README: all listed values are machine-learned estimates of what the stated method would give and should not be cited as calculations or measurements. Some random noise has been added.

With exchange and correlation described by ML-r2SCAN, the relaxed film-substrate work of separation for the interface between Sb(0001) and Pd2Si(11-21) (Fe2P structure) containing B at 2.8 atoms per nm² (remark: not checked against measurements) is 0.6 J/m².
The relaxed work of separation obtained with ML-r2SCAN+rVV10 for Mo(110) deposited over H at a coverage of 2/3 ML on Sc2O3(110) (bixbyite structure) (remark: this method failed a lab check: a work of adhesion's change between two substrates) is about 1.2 J/m².
The ML-r2SCAN result for the interfacial work of separation of a layer of Mg(0001) on a substrate of V-ended V3Si(001) (A15 structure) with an amount of Mg equivalent to 0.42 ML sandwiched between them (remark: not checked against measurements) is 1.5 J/m².
The ML-r2SCAN+rVV10 data give the film-substrate work of separation (including relaxation, with the impurity remaining on the surface where it is more stable) for an overlayer of Na(110) on B-ended ZrB2(0001) (aluminium diboride structure) with O at a dose of 1.2e15 cm^-2 at the buried interface (remark: this method has passed no lab check, and failed one on pairs that react) as 2.2 J/m².
